Surrogate-model predictions

formula & space group & system & theory & remark & result \\
\hline
wurtzite beryllium oxide & P6$_{3}$mc & complex of an interstitial lithium atom and a boron-on-beryllium substitution & surrogate HSE06 & - & complex binding energy for Fermi energy at the conduction band edge (energy cost of separating the pair) 1.69 eV \\
zircon-type ZrSiO$_{4}$ & - & complex of an yttrium-on-zirconium substitution and an arsenic-on-oxygen substitution & ML-estimated HSE06 & - & complex binding energy for neutral pair from neutral constituents (energy cost of separating the pair) 2.84 eV \\
β-gallium oxide & - & complex of an interstitial beryllium atom and a nitrogen-on-oxygen substitution & surrogate HSE06 & - & complex binding energy for neutral pair from neutral constituents (energy cost of separating the pair) 3.13 eV \\
silicon carbide & P6$_{3}$mc & migration of the vanadium interstitial, 4H, q = +2 & estimated HSE06 & - & migration barrier 3.14 eV \\
Si2N2O & Cmc21 & Y on Si's site next to interstitial F & surrogate HSE06 & shallow levels aren't counted & (−2/−1) charge transition level above the VBM 2.55 eV \\
Sc2O3 & Ia-3 & La migration by the interstitial mechanism, bixbyite, charge +3 & ML-r²SCAN & - & migration barrier 2.31 eV \\
c-silicon & - & complex of a substitutional zinc dopant and a substitutional iodine dopant & ML-estimated HSE06 & - & complex binding energy for (I$_\text{Si}$-Zn$_\text{Si}$) (q = 0) from I$_\text{Si}$ (q = +2) + Zn$_\text{Si}$ (q = -2) (energy cost of separating the pair) 2.61 eV \\
2H-molybdenum disulfide & - & complex of an interstitial chlorine atom and a tantalum-on-molybdenum substitution & estimated HSE06 & shallow levels aren't counted & acceptor ionization energy (−1/0) 1.28 eV \\
cubic boron nitride & - & complex of an interstitial chromium atom and a lithium-on-boron substitution & ML-estimated HSE06 & - & complex binding energy for neutral pair from neutral constituents (energy cost of separating the pair) 8.12 eV \\
yttrium fluoride & Pnma & migration of the hafnium interstitial, orthorhombic, q = +4 & ML-HSE06 & - & migration barrier 2.38 eV \\
yttrium oxyfluoride & R-3m & migration of the tantalum interstitial, rhombohedral, q = +5 & ML-predicted r²SCAN & - & migration barrier 2.34 eV \\
rutile germanium dioxide & P4$_{2}$/mnm & complex of an interstitial carbon atom and a molybdenum-on-germanium substitution & ML-HSE06 & - & complex binding energy for (Mo$_\text{Ge}$-C$_\text{i}$) (q = +1) from Mo$_\text{Ge}$ (q = 0) + C$_\text{i}$ (q = +1) (energy cost of separating the pair) 1.07 eV \\
ZrO2 & P21/c & Zn migration by the interstitial mechanism, monoclinic, charge +2 & ML-predicted r²SCAN & - & migration barrier 2.22 eV \\
silica & P3$_{2}$21 & migration of the gallium interstitial, α-quartz, q = +3 & ML-r²SCAN & - & migration barrier 0.2 eV \\
cubic diamond (carbon) & - & complex of an interstitial nickel atom and an interstitial sodium atom & ML-predicted HSE06 & - & complex binding energy for (Na$_\text{i}$-Ni$_\text{i}$) (q = +1) from Na$_\text{i}$ (q = +1) + Ni$_\text{i}$ (q = 0) (energy cost of separating the pair) 0.38 eV \\
SiGe & F-43m & vanadium migration by the interstitial mechanism, ordered zinc-blende, charge 0 & ML-predicted r²SCAN & - & migration barrier 1.32 eV \\
IGZO & P2/m & complex of the oxygen vacancy and a zirconium-on-gallium substitution, ordered mixed crystal & estimated HSE06 & - & complex binding energy for (Zr$_\text{Ga}$-V$_\text{O}$) (q = +3) from Zr$_\text{Ga}$ (q = +1) + V$_\text{O}$ (q = +2) (energy cost of separating the pair) -0.73 eV \\
CaF2 & Fm-3m & Ga on F's site next to interstitial Cu & surrogate HSE06 & - & complex binding energy for (Ga$_\text{F}$-Cu$_\text{i}$) (q = -2) from Ga$_\text{F}$ (q = -1) + Cu$_\text{i}$ (q = -1) (energy cost of separating the pair) 0.53 eV \\
m-hafnium oxide & - & complex of an interstitial fluorine atom and a niobium-on-hafnium substitution & estimated HSE06 & shallow levels aren't counted & acceptor ionization energy (−1/0) 3.97 eV \\
cubic zinc sulfide & - & complex of a germanium-on-zinc substitution and a boron-on-zinc substitution & estimated HSE06 & - & complex binding energy for Fermi energy at the conduction band edge (energy cost of separating the pair) 0.39 eV \\
rhombohedral lanthanum aluminate & - & complex of an yttrium-on-lanthanum substitution and a niobium-on-lanthanum substitution & ML-estimated HSE06 & - & complex binding energy for (Nb$_\text{La}$-Y$_\text{La}$) (q = +1) from Nb$_\text{La}$ (q = +1) + Y$_\text{La}$ (q = 0) (energy cost of separating the pair) 0.07 eV \\
tin monoxide & P4/nmm & migration of the tungsten interstitial, tetragonal, q = +3 & ML-estimated r²SCAN & - & migration barrier 1.34 eV \\
SnO2 & P42/mnm & N migration by the interstitial mechanism, rutile, charge -1 & ML-estimated r²SCAN & - & migration barrier 1.54 eV \\
wurtzite aluminum nitride & P6$_{3}$mc & complex of an interstitial lithium atom and a sodium-on-aluminum substitution & ML-predicted HSE06 & - & complex binding energy for neutral pair from neutral constituents (energy cost of separating the pair) 5.63 eV \\